Estimates, from a fitted model

# ML-estimated Debye temperature θ_D [K]; ML-estimated bulk modulus [gigapascals]; ML-estimated thermal conductivity λ [W/(m K)]; ML-estimated volume per atom [Å^3]
Cu2PbSn: 205, 73, 54, 19.36
Cd4Pt7Sm3: 211, 128, 36.5, 19.48
C2GeHf3 (P6_3/mmc): 445, 201, 28.9, 14.49
Ge2AuI: 153, 41.1, 1.95, 26.1
Rb3RuF6: 233, 34.2, 1.15, 18.42
AgO2V: 361, 149, 7.4, 11.79
LuMgPd4: 266, 135, 36.2, 16.63
NaSiAg3: 216, 66, 17.5, 18.79